compound  symmetry  system  theory  remark  result
Sr0.5Pb0.5ZrO3/Ca0.5Pb0.5SnO3 on PrScO3(001)  -  -  an ML model of a dielectric-dependent hybrid + SOC  this method failed a lab check  valence band step from Ca0.5Pb0.5SnO3 to Sr0.5Pb0.5ZrO3 0.31 eV
cubic vanadium metal  Im-3m, no. 229  dilute Cu impurity  ML-DFT (r2SCAN)  -  solution enthalpy referenced to the pure solute element 0.25 eV
AgAlO2  Pna21  interstitial H  ML-r²SCAN with HSE06 band edges  further charges may be stable  (1+/0) CTL above the VBM 2.35 eV
tetragonal silver mercury indium sulfide (AgHg2InS4)  I-42m, no. 121  -  ML-r²SCAN+rVV10  -  electron effective mass m* 0.076 m_0